Estimates, from a fitted model

For each compound: ML-estimated bandgap [electronvolts]; ML-estimated high-frequency relative permittivity; ML-estimated elastic modulus [GPa]
Mg0.75Ba0.25Lu2Se4 (Fd-3m) 2.30, 5.7, 61
Mg2YNbO6 4.24, 3.9, 210
Bi0.9Br9Cs3Sb1.1 2.39, 4.4, 19
Nd5Bi3Br2O11 2.80, 4.8, 90
CeAg8Bi4O12 1.97, 6.5, 55
BOI (P4/nmm) 4.75, 3.3, 22
Mg2.99Ag0.01Sb2 (P-3m1) 0.83, 12, 40
Ge0.1Pb0.41Se0.9S0.59 1.36, 9, 32
CeB66 1.01, 8, 390
Tl11Sb3PdBr22 1.75, 5.3, 17
Y2Fe4CoO10 1.68, 4.9, 180
V1.88Ti0.12WO6 1.13, 6.5, 230
Na2Ba3Se4 3.04, 4.7, 46
CsEuSe2 (R-3m) 1.58, 5.8, 41
CaAgAs2SO8 4.03, 3.3, 62
RePt0.1N2.9 1.30, 10, 130
CdPO3 (R-3) 4.63, 3.1, 80
CoPPb4O8 2.62, 4.7, 65
Sr3CO5 5.55, 3.0, 80
Al2As2Eu (P6_3/mmc) 0.71, 10, 90
CdSc1.3Tl0.7S4 1.86, 6.6, 67
NaCl0.1V0.9Se2 0.74, 8, 57
RbHoCdTe3 1.79, 6.4, 32
Ba8Cd3Si5As14 1.10, 9, 61